Properties predicted by machine learning for known or invented materials (not simulated directly).

a-SiO2-ZrO2 (molar ratio 56:44) by ML-r2SCAN+rVV10 (remark: a learned potential made the glass) -> E 82 GPa
a-Al2O3-MgO (molar ratio 78.6:21.4) by ML-r2SCAN+rVV10 (remark: a learned potential made the glass) -> E 154 GPa
a-ZnO–WO3–In2O3–SnO2 (61.4 mol% ZnO, 23.3 mol% WO3, 5.8 mol% In2O3, 9.5 mol% SnO2) by ML-r2SCAN+rVV10 (remark: a learned potential made the glass) -> E 80 GPa
Ni60Ta40 metallic glass by ML-r2SCAN (remark: a learned potential made the glass; the modulus is about 15% above a fully relaxed glass's) -> E 148 GPa
a-Ga2O3-GeO2 (molar ratio 70.9:29.1) by ML-r2SCAN+rVV10 (remark: a learned potential made the glass) -> E 108 GPa
amorphous Si39Al33B23Zr5 oxide by ML-r2SCAN+rVV10 (remark: a learned potential made the glass) -> E 70 GPa
a-HfO2-Al2O3-Ta2O5 (molar ratio 86.4:9.7:4) by ML-r2SCAN+rVV10 (remark: a learned potential made the glass) -> E 150 GPa
amorphous C92H8 at 2.670 g/cm³ by ML-r2SCAN+rVV10 (remark: a learned potential made the glass) -> E 471 GPa
amorphous Fe73B13Ta14 by ML-r2SCAN (remark: a learned potential made the glass; the modulus is about 15% above a fully relaxed glass's) -> E 161 GPa
amorphous Zr71Mo12W17 by ML-r2SCAN (remark: a learned potential made the glass; the modulus is about 15% above a fully relaxed glass's) -> E 77 GPa
amorphous Al53Ge24Ta16Zr7 oxide by ML-r2SCAN+rVV10 (remark: a learned potential made the glass) -> E 117 GPa
a-N38Si62 (2.197 g/cm3) by ML-r2SCAN+rVV10 (remark: a learned potential made the glass) -> E 127 GPa
a-HfO2–Al2O3–SiO2 (67.1 mol% HfO2, 17.6 mol% Al2O3, 15.3 mol% SiO2) by ML-r2SCAN+rVV10 (remark: a learned potential made the glass) -> E 140 GPa
a-Al2O3–TeO2–Ta2O5 (46.7 mol% Al2O3, 51.9 mol% TeO2, 1.5 mol% Ta2O5) by ML-r2SCAN+rVV10 (remark: a learned potential made the glass) -> E 92 GPa
a-Sc2O3-ZrO2-Nb2O5 (molar ratio 80.4:13.1:6.5) by ML-r2SCAN+rVV10 (remark: a learned potential made the glass) -> E 137 GPa
a-Zr67H33 (1.680 g/cm3) by ML-r2SCAN+rVV10 (remark: a learned potential made the glass) -> E 74 GPa
a-C57Si34Sc9 (2.548 g/cm3) by ML-r2SCAN+rVV10 (remark: a learned potential made the glass) -> E 220 GPa
amorphous W78Nb11B11 by ML-r2SCAN (remark: a learned potential made the glass; the modulus is about 15% above a fully relaxed glass's) -> E 227 GPa
Co85Zr8C7 metallic glass by ML-r2SCAN (remark: a learned potential made the glass; the modulus is about 15% above a fully relaxed glass's) -> E 149 GPa
amorphous B79H13Zr5N3 at 1.938 g/cm³ by ML-r2SCAN+rVV10 (remark: a learned potential made the glass) -> E 198 GPa
a-In2O3-SiO2-Ga2O3-HfO2 (molar ratio 69.9:15.9:7.1:7.1) by ML-r2SCAN+rVV10 (remark: a learned potential made the glass) -> E 106 GPa
a-B20C80 (3.440 g/cm3) by ML-r2SCAN+rVV10 (remark: a learned potential made the glass) -> E 723 GPa
amorphous Fe67B24Hf9 by ML-r2SCAN (remark: a learned potential made the glass; the modulus is about 15% above a fully relaxed glass's) -> E 173 GPa
a-ZnO–In2O3–Ga2O3–SnO2 (75 mol% ZnO, 15.5 mol% In2O3, 3.6 mol% Ga2O3, 6 mol% SnO2) by ML-r2SCAN+rVV10 (remark: a learned potential made the glass) -> E 100 GPa
a-C78H22 (2.171 g/cm3) by ML-r2SCAN+rVV10 (remark: a learned potential made the glass) -> E 238 GPa
amorphous Ni51W38Si11 by ML-r2SCAN (remark: a learned potential made the glass; the modulus is about 15% above a fully relaxed glass's) -> E 183 GPa
a-Si0.63Mg0.37O0.58N0.7 by ML-r2SCAN+rVV10 (remark: a learned potential made the glass) -> E 161 GPa
a-TiO2–HfO2–Al2O3 (58 mol% TiO2, 38.3 mol% HfO2, 3.6 mol% Al2O3) by ML-r2SCAN+rVV10 (remark: a learned potential made the glass) -> E 135 GPa
amorphous Al79Sc21 oxide by ML-r2SCAN+rVV10 (remark: a learned potential made the glass) -> E 149 GPa
a-In2O3–CaO–ZnO (50.4 mol% In2O3, 37.6 mol% CaO, 12 mol% ZnO) by ML-r2SCAN+rVV10 (remark: a learned potential made the glass) -> E 96 GPa
amorphous Cu61Ti25Te12B2 oxide by ML-r2SCAN+rVV10 (remark: a learned potential made the glass) -> E 78 GPa
a-Se58Nb22Te20 by ML-r2SCAN+rVV10 (remark: a learned potential made the glass) -> E 24.6 GPa